Predictions of a model fitted to DFT for known or invented materials (not simulated directly):

Q: What does ML-r2SCAN+rVV10 give for tetragonal YB4 (100)/cubic C (110), fit 3 (remark: this method failed a lab check)?
A: The work of separation is 3.12 J/m².